Rough figures, taken from calculations and perturbed at random

Crystal	Symmetry	System	Functional	Result
monoclinic HfO2	P21/c	Al on Hf's site next to interstitial Cu	approximate hybrid DFT (HSE06)	binding energy (positive if they attract) (Al_Hf(0) + Cu_i(+3) → Al_Hf–Cu_i(+3)) 1.32 eV
4H-CSi	-	Al_Si–Si_C center	approximate hybrid DFT (HSE06)	binding energy (positive if they attract) (Al_Si(-1) + Si_C(0) → Al_Si–Si_C(-1)) -0.56 eV
wurtzite AlN	P63mc	Hf on Al's site next to Mg on Al's site	approximate hybrid DFT (HSE06)	binding energy (positive if they attract) (between neutral defects) 5.15 eV